Machine-learning estimates for known or invented materials:

With ML-r2SCAN+rVV10, we obtain for InRbTeSe (Cc) an electron effective mass of 0.275 electron masses.